Formula	Method	Remark	Electron injection barrier [eV]
Cd(0001) [P6_3/mmc] deposited on AlN(10-10) [P6_3mc], lattice match 3	ML-r2SCAN+rVV10 with HSE06 band edges	this method failed a lab check	2.80
Au(111) [Fm-3m] deposited on ZnTe(100) [F-43m]	ML-r2SCAN+rVV10 with HSE06 band edges	this method failed a lab check	1.52
Hf5Al3N(10-10) [P6_3/mcm] deposited on Li2CN2(101) [I4/mmm]	ML-r2SCAN+rVV10 with HSE06 band edges	this method failed a lab check	1.90
Dy(0001) [P6_3/mmc] deposited on Ca4P2O(001) [I4/mmm]	ML-r2SCAN+rVV10 with HSE06 band edges	this method failed a lab check; 4f levels left out	0.02
CaTi2O4(001) [Cmcm] deposited on GaTe(20-1) [C2/m]	ML-r2SCAN+rVV10 with HSE06 band edges	this method failed a lab check	0.48
Cmcm Fe3Al2Si4(010) on Pnma SrHfO3(010)	ML-r2SCAN+rVV10 with HSE06 band edges	this method failed a lab check	1.61
LiTl(111) [Pm-3m] deposited on AgCd2GaS4(100) [Pmn2_1]	ML-r2SCAN+rVV10 with HSE06 band edges	this method failed a lab check	0.36
MoO2(100) [P4_2/mnm] deposited on TiO2(101) [P4_2/mnm]	ML-r2SCAN+rVV10 with HSE06 band edges	this method failed a lab check	1.04
Pt2Si(112) [I4/mmm] deposited on NaBr(100) [Fm-3m]	ML-r2SCAN+rVV10 with HSE06 band edges	this method failed a lab check	2.84
LaZn(110) [Pm-3m] deposited on CaTa4O11(11-20) [P6_322]	ML-r2SCAN+rVV10 with HSE06 band edges	this method failed a lab check	0.64
Ta(100) [Im-3m] deposited on CdF2(110) [Fm-3m]	ML-r2SCAN+rVV10 with HSE06 band edges	this method failed a lab check	0.12
R-3c Ti2O3(01-12) on P42/mnm SnO2(101)	ML-r2SCAN+rVV10 with HSE06 band edges	this method failed a lab check	-0.32
NiAl(110) [Pm-3m] deposited on Sb2TeSe2(0001) [R3m]	ML-r2SCAN+rVV10 with HSE06 band edges	this method failed a lab check	-0.16
Au(111) [Fm-3m] deposited on YNiSb(110) [F-43m]	ML-r2SCAN+rVV10 with HSE06 band edges	this method failed a lab check	0.21
I4/mcm Hf2Si(211) on F-43m InAs(110)	ML-r2SCAN+rVV10 with HSE06 band edges	this method failed a lab check	-0.45
ScAl3(110) [Pm-3m] deposited on LaCuOS(001) [P4/nmm]	ML-r2SCAN+rVV10 with HSE06 band edges	this method failed a lab check	1.48
TiSi2(010) [Fddd] deposited on ZrMo2O8(11-1) [C2/c]	ML-r2SCAN+rVV10 with HSE06 band edges	this method failed a lab check	0.41
Hf3Al3C5(0001) [P6_3/mmc] deposited on PdS2(001) [Pbca]	ML-r2SCAN+rVV10 with HSE06 band edges	this method failed a lab check	0.38
Ru2Si(001) [Pnma] deposited on Ge4As2Te7(0001) [R-3m]	ML-r2SCAN+rVV10 with HSE06 band edges	this method failed a lab check	0.15
HfSiS(001) [P4/nmm] deposited on AlTaO4(010) [Pbcn]	ML-r2SCAN+rVV10 with HSE06 band edges	this method failed a lab check	2.16
Zr(10-11) [P6_3/mmc] deposited on ZnTe(100) [F-43m]	ML-r2SCAN+rVV10 with HSE06 band edges	this method failed a lab check	1.22
PrH2(111) [Fm-3m] deposited on CaPtF6(11-20) [R-3]	ML-r2SCAN+rVV10 with HSE06 band edges	this method failed a lab check; 4f levels left out	1.10
ThN(111) [Fm-3m] deposited on MgGeP2(110) [I-42d]	ML-r2SCAN+rVV10 with HSE06 band edges	this method failed a lab check	0.80
Fm-3m CoSi2(111) on P63/m Ca5P3O12F(0001)	ML-r2SCAN+rVV10 with HSE06 band edges	this method failed a lab check	3.44
In(101) [I4/mmm] deposited on Ag2O3(010) [Fdd2]	ML-r2SCAN+rVV10 with HSE06 band edges	this method failed a lab check	0.10
Co(10-10) [P6_3/mmc] deposited on MgBr2(0001) [P-3m1]	ML-r2SCAN+rVV10 with HSE06 band edges	this method failed a lab check	1.25
I4/m Nb5Se4(100) on Fm-3m MgO(100)	ML-r2SCAN+rVV10 with HSE06 band edges	this method failed a lab check	4.29
VNi3(001) [I4/mmm] deposited on HfO2(001) [P4_2/nmc]	ML-r2SCAN+rVV10 with HSE06 band edges	this method failed a lab check	1.64
P63/mmc Ru(0001) on Pnnm RuAs2(001)	ML-r2SCAN+rVV10 with HSE06 band edges	this method failed a lab check	0.55
Pmmn RuB2(110) on Pnna SnWO4(010)	ML-r2SCAN+rVV10 with HSE06 band edges	this method failed a lab check	0.29
WB(001) [I4_1/amd] deposited on BaF2(111) [Fm-3m]	ML-r2SCAN+rVV10 with HSE06 band edges	this method failed a lab check	2.96
Pnma TiB(001) on Fd-3m CoAl2O4(111)	ML-r2SCAN+rVV10 with HSE06 band edges	this method failed a lab check	2.28